Approximate values from a learned model for possibly hypothetical materials

ML-HSE06 gives RbCe7Zr3HgO21 [R3m, No. 160] an estimated bandgap energy of 2.31 eV.

ML-HSE06 gives Cu2AlGe2Si2PtAs8 [P-4, No. 81] an estimated bandgap energy of 0.00 eV.

ML-HSE06 predicts that Rb13Ag2P5 [P63/mmc, No. 194] has an estimated bandgap energy of 0.87 eV.

ML-HSE06 predicts that LiZnTlGeP4 [I-4, No. 82] has an estimated bandgap energy of 1.24 eV.

ML-G0W0 with spin-orbit coupling predicts that Ba6In2O8(O2) [I4/m] has an estimated bandgap energy of 4.25 eV.

ML-HSE06 gives Mg14Zn3Te4Se6S7 [C2/c, No. 15] an estimated bandgap energy of 2.62 eV.

ML-HSE06 predicts that Y2Tl9Sb4O17 [Cc] has an estimated bandgap energy of 1.36 eV.

ML-HSEsol gives Mg4Mo2Sb9 [P-3c1, No. 165] an estimated bandgap energy of 0.00 eV.

ML-DD-RSH-CAM with spin-orbit coupling predicts that Mg3Al4O9 [P31c, No. 159] has an estimated bandgap energy of 8.27 eV.

ML-HSE06 predicts that Zn2HfGeO6 [P-1, No. 2] has an estimated bandgap energy of 4.48 eV.

ML-HSE06 gives Ra2DyNpO6 [C2/m, No. 12] (remark: 4f levels left out) an estimated bandgap energy of 3.11 eV.

ML-HSE06 gives C11H12O7S [P21/m, No. 11] an estimated bandgap energy of 4.50 eV.

ML-HSE06 predicts that BaSc2Al3In3Se10 [P3, No. 143] has an estimated bandgap energy of 1.70 eV.

ML-HSE06 predicts that Ni5RhSe8 [F-43m] has an estimated bandgap energy of 0.00 eV.

ML-HSE06 gives Rb6BaSi8O20 [P4/mbm, No. 127] an estimated bandgap energy of 5.86 eV.

ML-HSE06 predicts that Li5ZnCo [Cmcm, No. 63] has an estimated bandgap energy of 0.00 eV.

ML-HSE06 gives Ba7V4O17 [R-3m, No. 166] an estimated bandgap energy of 4.96 eV.

ML-HSE06 gives KCr8GaCu10S24 [P1, No. 1] an estimated bandgap energy of 0.00 eV.

ML-HSE06 gives Mo2As3P3CNO24 [R-3, No. 148] an estimated bandgap energy of 2.42 eV.

ML-HSE06 gives RbK(BH4)2 [R-3m, No. 166] an estimated bandgap energy of 7.41 eV.

ML-HSE06 predicts that Mg3B4O [P3m1, No. 156] has an estimated bandgap energy of 0.00 eV.

ML-HSE06 gives HfFe4Ge4S3O4 [P-1] an estimated bandgap energy of 0.57 eV.

ML-HSE06 predicts that Sc6CrO12 [R-3, No. 148] has an estimated bandgap energy of 1.89 eV.

ML-HSE06 gives ZnSnAsP [Cc, No. 9] an estimated bandgap energy of 1.23 eV.